Properties predicted by machine learning for materials that may not exist (not first-principles results):

[ML-r2SCAN+U] Cs2CdMnCl6 (I4/m): magnetisation = 0.00 T
[ML-DFT (r2SCAN)] Ag1 In1 Pd1 Zn1 (F-43m): magnetic moment = 0.00 μB per atom
[ML-r2SCAN+rVV10] amorphous In53W23Zn13Sn11 oxide (remark: a learned potential made the glass): mean bond length = 2.06 Å
[ML-DFT (r2SCAN)] Al1 Ga5 Sr6 (Cmmm): colour CIELAB (L*) = 83